Rough figures, taken from calculations and perturbed at random.

Approximate r2SCAN+rVV10 | P212121 KAs(010) on F-43m InP(110) | work of separation | 0.84 J/m²
Next is a defect pair of H at an interstitial site and Mg on the Al site in rhombohedral perovskite AlLaO3, where approximate hybrid DFT (HSE06) puts the transition level below conduction band (+1/0) at 5.88 eV.
The approximate hybrid DFT (HSE06) result for the metastable transition level below conduction band (0/-1) of a defect pair of N on the O site and Ca on the Y site in C-type O3Y2 is 4.15 eV.
Within the approximate hybrid DFT (HSE06) approximation, the transition level below conduction band (0/-1) for a defect pair of C on the As site and Be on the B site in cubic AsB (remark: Be_B–C_As(0) may not be converged) takes the value about 1.47 eV.
For F as an interstitial at the interface of GaAs on Ge(001) (0.78×10¹⁴ per cm²), the segregation energy (from the interior of GaAs) expected from approximate DFT (r2SCAN) is about -0.21 eV.
What does approximate r2SCAN+rVV10 with HSE06 band edges give for the electron barrier from the lower sheet into the upper of ZrSeS on PtTe2 (remark: unreliable, as it has next to no gap)? -1.17 eV.
In the approximate hybrid DFT (HSE06) description of Sn in place of Ge or Si at the interface of Si0.5Ge0.5 on Ge(001) (1.55×10¹⁴ per cm²) (remark: the alloy is an ordered stand-in), the segregation energy (from the interior of Ge) is 0.00 eV.
According to approximate r2SCAN (VASP, on a learned potential's structure, cutoff ev: 450, mesh ang: 32, semicore: True), the segregation energy per defect for a Σ = 9 (114) CSL boundary in tungsten whose interstitial voids 1 and 3 are occupied by P and C respectively equals -2.43 eV.
In the approximate hybrid DFT (HSE06) description of Sn on In's site next to interstitial O in InGaZnO4 (P2/m, an ordered alloy) (remark: Sn_In–O_i(-1) is lower with its parts further apart), the transition level below conduction band (+1/-1) is 0.0 eV.
Here the shift of the electron barrier for substitutional Al on Si site 1 (2 Ge and 2 Si neighbors) in layer 4 of the a-Ti0.50(Si,Ge)0.50/Si0.5Ge0.5 interface (sample 14) is given by approximate r2SCAN (VASP, unrelaxed, k points: 4) as about 0.7 eV.
The partition energy (inside Si0.5Ge0.5 less inside Si) that approximate DFT (r2SCAN) assigns to the Si0.5Ge0.5/Si(110) heterostructure with an interfacial Ge or Si atom replaced by Bi (sheet concentration of 1.19×10¹⁴ atoms/cm²) (remark: the alloy is an ordered stand-in) is -0.04 eV.
Q: What is the approximate DFT (r2SCAN) segregation energy (from the interior of In0.25Ga0.75As) for P replacing As at the interface between In0.25Ga0.75As and the GaAs(001) substrate (sheet concentration of 0.78×10¹⁴ atoms/cm²)? A: about 0.0 eV.
At the approximate hybrid DFT (HSE06) level, the transition level above valence band (+7/+5) for C on O's site next to F on O's site in monoclinic ZrO2 (P21/c) (remark: C_O–F_O(+7) may not be converged) is about 2.14 eV.
For the boron dopant replacing silicon at site 2 of atomic plane 2 (coordinated by 4 Si) at the interface between silicon and amorphous Ti0.50Si0.50, sample 10, we find the approximate r2SCAN (Ansatz, unrelaxed, k points: 4) segregation energy from the bulk to be -0.17 eV.
The approximate r2SCAN+rVV10 prediction for the work of separation of a rhombohedral TlErS2(0001)/tetragonal scandium vanadate (100) junction is about 0.13 J/m².
We consider a defect pair of Cl on the O site and Cl on the O site in cuprite Cu2O, for which the approximate hybrid DFT (HSE06) transition level above valence band (+1/0) is about 0.76 eV.
Note that the approximate r2SCAN+rVV10 with HSE06 band edges electron barrier from the lower sheet into the upper for the 2D heterostructure gallium selenide/tin disulfide is about 1.41 eV.
